A fitted model's guesses for real and hypothetical materials (not simulated directly).

## MgCdSi$_2$P$_4$ (I$\bar{4}$), missing P atom
ML-r²SCAN with HSE06 band edges results
remark: further charges may be stable
ε(+1/0) − E$_v$: 1.01 eV

## Cu$_2$GaBS$_4$ (I$\bar{4}$), vanadium on the Cu site
ML-HSE06 results
remark: further charges may be stable
ε(+1/0) − E$_v$: 1.95 eV

## Pt2SnO6 (C2/m), P on Sn's site
ML-HSE06 results
remark: further charges may be stable
ε(+1/0) − E$_v$: 2.18 eV

## BaWTeO$_5$F$_2$ (P2$_1$/c), Cl on the O site
ML-HSE06 results
remark: further charges may be stable
ε(+1/0) − E$_v$: 2.98 eV